# Output of a DFT surrogate for known or invented materials

We ran ML-r2SCAN on amorphous Al31Ir31Si21Ta17 oxide (remark: a learned potential made the glass) and found that its DC dielectric constant is 9. When 40.8P<sub>2</sub>O<sub>5</sub>–59.2SnO<sub>2</sub> glass (mol%) is calculated with ML-r2SCAN (remark: a learned potential made the glass), the DC dielectric constant is 8. When Al<sub>2</sub>BaTe<sub>4</sub> (P4/nbm, no. 125) is calculated with ML-HSE06+D3, the predicted band gap is 2.2 eV. When a film of W (110) on Ta-terminated tungsten carbide-type TaN (10−11) is calculated with ML-r²SCAN+rVV10 (remark: this method failed a lab check), the work of interfacial separation per unit area is 5.0 J m⁻². We ran ML-r2SCAN on Ge<sub>44</sub>Sn<sub>5</sub>Se<sub>51</sub> glass (remark: a learned potential made the glass) and found that its DC dielectric constant is 23. When 6H-Fe<sub>2</sub>Ba<sub>3</sub>TeO<sub>9</sub> is calculated with ML-r2SCAN, the predicted band gap is 1.9 eV. We ran ML-r²SCAN+rVV10 with HSE06 band edges on a NbN (100) contact to 1L-TiS<sub>3</sub> (remark: this method failed a lab check) and found that its φ<sub>Bn</sub> is 0.1 eV. When Fd-3m C(100) on R-3m GaGeTe(0001) is calculated with ML-r²SCAN+rVV10 with HSE06 band edges, the valence-band offset (C minus GaGeTe) is -1.4 eV. We ran ML-r²SCAN+rVV10 with HSE06 band edges on the orthorhombic Ge<sub>2</sub>ON<sub>2</sub> (110)/cubic CdSe (111)A interface and found that its valence-band offset (Ge<sub>2</sub>ON<sub>2</sub> minus CdSe) is -1.4 eV. When AlRuScGe (F-43m, no. 216) is calculated with ML-r2SCAN, the bulk modulus B<sub>0</sub> is 143 GPa. When monolayer α-In2Se3 (tetrahedral In down) on Ga(010) is calculated with ML-r²SCAN+rVV10, the unrelaxed work of separation W<sub>sep</sub> is 0.5 J m⁻². We ran ML-r2SCAN on crystalline Nb3HfN4 on amorphous HfO2 (remark: a learned potential made the glass; this method failed a lab check) and found that its effective metal work function is 3.7 eV. We ran an ML model of a dielectric-dependent hybrid with spin–orbit coupling on the CaZrO<sub>3</sub>–LaAl<sub>0.5</sub>In<sub>0.5</sub>O<sub>3</sub> heterointerface grown on Sr<sub>0.5</sub>Ca<sub>0.5</sub>HfO<sub>3</sub>(001) (remark: this method failed a lab check) and found that its conduction-band offset (LaAl<sub>0.5</sub>In<sub>0.5</sub>O<sub>3</sub> minus CaZrO<sub>3</sub>) is 0.5 eV. We ran ML-r2SCAN on Sc3Mo5Si2 (P4/mbm) and found that its predicted band gap is 0.0 eV. We ran ML-r2SCAN on Sn<sub>8</sub>Cu<sub>8</sub>MoAg<sub>15</sub> (F-43m, no. 216) and found that its bulk modulus B<sub>0</sub> is 102 GPa. When a (0001)-oriented SnGaPd<sub>4</sub>Ba<sub>2</sub> surface (P-3m1, no. 164) is calculated with ML-r2SCAN, the electron work function is 1.7 eV. We ran ML-HSE06 with spin–orbit coupling on the In<sub>0.9375</sub>Al<sub>0.0625</sub>P–AlAs heterointerface grown on GaAs(001) (remark: this method failed a lab check) and found that its conduction-band offset (AlAs minus In<sub>0.9375</sub>Al<sub>0.0625</sub>P) is 0.2 eV. We ran ML-r²SCAN+rVV10 on a learned potential's paths on Be vacancy migration in Ag<sub>2</sub>Al<sub>2</sub>Be<sub>2</sub>Te<sub>3</sub>S<sub>3</sub> (Cm, no. 8) (ion charge: 1, path: the easiest) and found that its E<sub>m</sub> is 1.0 eV. When cubic TiRu (110) on tetragonal Ba<sub>3</sub>In<sub>2</sub>O<sub>6</sub> (001) is calculated with ML-r²SCAN+rVV10 (remark: this method failed a lab check), the interface separation energy is 1.9 J m⁻². When Al0.1875Ga0.8125As/In0.4375Al0.375Ga0.1875P on AlAs0.625P0.375(001) is calculated with ML-HSE06 with spin–orbit coupling (remark: this method failed a lab check), the conduction-band offset (In<sub>0.4375</sub>Al<sub>0.375</sub>Ga<sub>0.1875</sub>P minus Al<sub>0.1875</sub>Ga<sub>0.8125</sub>As) is 0.0 eV. When InP/Al0.375Ga0.625Sb on In0.1875Al0.8125Sb(001) is calculated with ML-HSE06 with spin–orbit coupling (remark: this method failed a lab check), the valence-band offset (InP minus Al<sub>0.375</sub>Ga<sub>0.625</sub>Sb) is -0.6 eV. When amorphous Pt67Nb33 oxide is calculated with ML-r²SCAN+rVV10 (remark: a learned potential made the glass), the E is 70 GPa. We ran ML-r2SCAN on a (10-10)-oriented Ti<sub>9</sub>K<sub>9</sub>SbTe<sub>17</sub> surface (P3m1, no. 156) and found that its surface energy γ is 0.3 J m⁻². When the Ti<sub>Cd</sub> defect in CdMgTe<sub>2</sub> (P-4m2, no. 115) is calculated with ML-HSE06 (remark: further charges may be stable), the (1+/0) donor level above the valence band is 1.0 eV.